Estimates from a network trained on simulations for real and hypothetical materials (not first-principles results):

AlAu₂Ca (P6₃/mmc, hexagonal); ML-r²SCAN, from the Fermi surface; mean intraband plasma frequency: 5.91 eV
BeCd₃S₄ (P-43m, cubic), substitutional Li on the Cd site, in the growth environment that most promotes this defect; ML-r²SCAN with HSE06 band edges (remark: further charges may be stable); formation energy ΔEf with the Fermi level at the center of the bandgap: 0.10 eV